Values estimated by a neural network for materials that may not exist (not simulated directly)

Bi2GeS5 (No. 61) | ML-r2SCAN+rVV10 | electron effective mass 0.52 m_e
HfW2O6 (No. 136), neutral V(O), under oxygen-rich conditions | ML-r²SCAN | formation energy 5.86 eV
Ga0.5625In0.4375As/In0.8125Ga0.1875As0.1875P0.8125 on InP(001) | ML-HSE06 + SOC (remark: this method failed a lab check) | electron barrier from the first layer into the second 0.24 eV
La5Y5Bi2P12 (No. 12), (0 1 0) facet | ML-r²SCAN | surface energy 0.97 J/m2
Hf0.61Al0.23La0.09Si0.07O1.84 glass | ML-r2SCAN with HSE06's shift (remark: a learned potential made the glass; this method failed a lab check) | predicted Tauc gap 5.71 eV
NbC (100)/1L-ZrSe3 junction | ML-r2SCAN+rVV10 with HSE06 band edges (remark: this method failed a lab check) | electron barrier 0.39 eV
Fr2Pb(OH)6 (No. 148) | ML-r²SCAN | hole mass 6.3 m_e
Ca2Zn5Te3Mo3Pt19 (No. 123) | ML-r²SCAN | bulk modulus 126 GPa